| formula | space group | system | theory | remark | result |
|---|---|---|---|---|---|
| CoTe | P1 | (2-21) surface | ML-r2SCAN+rVV10 | - | work function Φ 4.75 eV |
| tetragonal GeO₂(100) on top of cubic Xe(111) | - | - | ML-r2SCAN+rVV10 with HSE06 band edges | - | valence band step from Xe to GeO₂ -1.61 eV |
| KAl₃SnP₄ | R3m, no. 160 | interstitial C atom, in the growth that favours it most | ML-r2SCAN+rVV10 with HSE06 band edges | further charges may be stable | defect formation enthalpy with the Fermi energy at midgap 3.54 eV |
| Y(0001)/TiO₂(100) (rutile structure) interface | - | - | ML-r2SCAN+rVV10 | this method failed a lab check | work of separation 2.82 J/m^2 |
| Imm2 Cu2SnTe3(010) on Pnma YCuS2(100) | - | - | ML-r2SCAN+rVV10 with HSE06 band edges | this method failed a lab check | electron injection barrier 1.12 eV |
| BaCr₅S₈ | R-3m, no. 166 | - | ML-HSE06 | - | predicted electronic band gap 0.00 eV |
| Li₆Ta₂Co₈Si₅O₂₆ | Pna2₁, no. 33 | - | ML-r2SCAN+U+rVV10 | - | conduction-band effective mass 12.9 mₑ |
| cubic PbTe(100) on top of TiO₂(100) (P4₂/mnm), lattice match 2 | - | - | ML-r2SCAN+rVV10 with HSE06 band edges | - | valence band step from TiO₂ to PbTe 3.14 eV |